Calculated results with some random noise added

compound & space group & case & theory & remark & kinetic barrier to long-range diffusion (in all three dimensions) [eV] \\
\hline
GaSb & F-43m & interstitially diffusing Ta carrying total charge +1, zinc-blende, unpaired electrons: 2 & approximate r2SCAN & The search reached its limit of time before it had tried every likely hop, so a lower path is likelier than usual & 1.34 \\